{"compound": "Pb₃AuNi₂Y₃", "space_group": "P6̄2m, #189", "method": "ML-r2SCAN", "plasma frequency [eV]": 2.63}
{"compound": "ScTaO4", "space_group": "P2/c", "system": "Ta on Sc's site", "method": "ML-r2SCAN with HSE06 band edges", "remark": "further charges may be stable", "transition level above valence band (+1/0) [eV]": 5.00}
{"compound": "Al", "space_group": "Fm-3m", "system": "dilute Ba solute", "method": "ML-r2SCAN", "heat of solution from its element [eV]": 3.25}
{"compound": "(TeO₂)₀.₈₆₄(P₂O₅)₀.₁₃₆ glass", "method": "ML-r2SCAN+rVV10", "remark": "a learned potential made the glass", "Young's modulus [GPa]": 47.9}